Q: What does ML-r2SCAN give for TiZrIr₂Sb₂ in P-1, No. 2?
A: The splitting of the top two valence bands is 0.01 eV.